All results below come from a machine-learned surrogate that estimates what the named method would give; none is a calculation or measurement. Some random noise has been added.

In ML-estimated r2SCAN+rVV10, the relaxed work of separation (impurity left on the energetically preferred surface) associated with Rh(111) deposited over S at an areal density of 4.8 nm^-2 on Si-ended La2SiO5(010) (X1 oxyorthosilicate structure) (remark: this method failed a lab check: a work of adhesion's change between two substrates) is 0.6 J/m².
Based on ML-estimated r2SCAN, the work of separation for Fe(110) on Pt-ended delafossite-type PtCoO2(0001) with 4.4e14 F atoms per square centimetre where the two meet (remark: not checked against measurements) is estimated at 3.1 J/m².
ML-estimated r2SCAN | Ag(111) on WB(112) (α-MoB structure) with 0.88 ML of F trapped beneath the film (remark: not checked against measurements) | interfacial work of separation | 0.5 J/m2
The ML-estimated r2SCAN relaxed separation work (lower of the values for leaving the impurity on the film or on the substrate) for Ta(110) in contact with Fe2P-type Pd2Si(10-11) across an interface containing 8.2e14 atoms/cm² of Zr (remark: not checked against measurements) is 3.6 J/m².
At the ML-estimated r2SCAN level, the work of separation for Ir(111)/Ta2C(0001) (anti-CdI2 structure) with H at a dose of 1.0e15 cm^-2 between film and substrate (remark: not checked against measurements) is 3.4 J/m2.
The table lists the ML-estimated r2SCAN+rVV10 interfacial work of separation for a film of Ir(111) on rutile-type RuO2(101) with B at a dose of 1.1e15 cm^-2 at the interface (remark: this method has passed no lab check, and failed one on pairs that react) as 4.31 J/m².
ML-estimated r2SCAN+rVV10 relaxed work of separation (impurity left on the energetically preferred surface) for a film of Rh(001) on B-ended aluminium diboride-type NbB2(0001) with H at a dose of 1.0e15 cm^-2 at the interface (remark: this method has passed no lab check, and failed one on pairs that react): 3.7 J/m².
With the ML-estimated r2SCAN+rVV10 functional, the relaxed interfacial work of separation for a film of Ru(0001) on β-YF3-type YF3(001) with Cl at a coverage of 3/4 ML at the interface (remark: this method failed a lab check: a work of adhesion's change between two substrates) works out to about 0.57 J/m².
For Ag(111)/Mo-ended A15-type Mo3Si(001) with Cl at a coverage of 3/4 ML between film and substrate (remark: this method has passed no lab check, and failed one on pairs that react), we find the ML-estimated r2SCAN+rVV10 relaxed separation work to be 0.9 J/m².
Entry for the interface between Bi(0001) and In2O3(110) (bixbyite structure) containing C at an areal density of 13.8 nm^-2 (remark: not checked against measurements): ML-estimated r2SCAN relaxed interfacial work of separation = 0.4 J/m².
